Machine-learning estimates, not calculations

compound, symmetry, case, theory, remark, result
2H-AlN, -, single N vacancy as a nearest neighbour of substitutional La on the Al site, ML-predicted HSE06, -, binding energy at E_F = the valence band's top 1.7 eV
wurtzite GaN, -, Ge on Ga's site next to Na on Ga's site, ML-predicted HSE06, shallow levels aren't counted, transition level above valence band (+1/0) 0.24 eV
zinc-blende GaAs, -, "nearest-neighbor pair of a Li interstitial and an extra, interstitial Li atom", ML-estimated HSE06, shallow levels aren't counted, +2/0 thermodynamic level (from VBM) 1.26 eV
monoclinic ZrO2, -, nearest-neighbor pair of interstitial K and the Zr vacancy, ML-HSE06, -, pair binding energy for a Fermi level at the conduction band's bottom 2.67 eV
diamond (C), -, In substituting for C paired with a Ni atom at an interstitial site, ML-HSE06, shallow levels aren't counted, ε(0/-1) measured down from the conduction band edge 1.79 eV
InGaZnO4, P2/m, "Y on the In site beside an Ag atom occupying a Ga site, an ordered alloy", estimated HSE06, shallow levels aren't counted, +1/0 thermodynamic level (from VBM) 0.46 eV
ZrSiO4, I41/amd, F_O substitution paired with Mn in place of one Si atom, ML-predicted HSE06, shallow levels aren't counted, -1/-3 thermodynamic level (from VBM) 6.08 eV
diamond-cubic Ge, -, Mg at a site normally held by Ge and the C interstitial on neighbouring sites, estimated HSE06, shallow levels aren't counted, location of ε(0/-1) above the valence band edge 0.28 eV
"Hf0.5Zr0.5O2 in hafnia's polar orthorhombic form, with Hf and Zr in alternate (001) planes", -, complex of lanthanum substituting for hafnium and phosphorus substituting for zirconium, ML-estimated HSE06, -, binding energy (positive if they attract) (Fermi level at the conduction band's bottom) 0.1 eV
4H-SiC, -, Sc substituting for Si as a nearest neighbour of an interstitial N atom, ML-HSE06, shallow levels aren't counted, transition level above valence band (-1/-2) 2.47 eV
cubic In2O3, -, complex of an extra Co atom between lattice sites and Zn occupying one In site at nearest-neighbour separation, ML-estimated HSE06, shallow levels aren't counted, charge transition level (+1/0) below the conduction band minimum 0.14 eV
orthorhombic Si2N2O, -, "C atom at an interstitial site, q = -2", ML-r2SCAN, -, migration enthalpy 1.99 eV
B4 ZnO, -, Ga on Zn's site next to interstitial Mn, surrogate HSE06, shallow levels aren't counted, depth of the +2/+1 level below the CBM 0.99 eV
monoclinic Ga2O3, -, one Nb atom in place of a host Ga atom in the first coordination shell of Nb substituting for Ga, surrogate HSE06, -, binding energy (attraction positive) for Nb_Ga(0) + Nb_Ga(0) → Nb_Ga–Nb_Ga(0) 0.34 eV
h-BN, -, 1NN complex of a single F atom replacing N with F at a site normally held by N, ML-estimated HSE06, shallow levels aren't counted, thermodynamic charge transition level (+1/0) from the valence band 2.95 eV
zinc-blende GaP, -, substitutional Ag on the Ga sublattice paired with Se substituting for P, surrogate HSE06, shallow levels aren't counted, thermodynamic charge transition level (0/-1) from the valence band 0.47 eV